Machine-learning estimates, not calculations

formula	case	functional	remark	+2/+1 charge-state transition energy above the VBM [eV]
zinc-blende GaAs	1NN complex of the Sb_Ga substitutional defect with Fe at an interstitial site	estimated HSE06	shallow levels aren't counted	1.27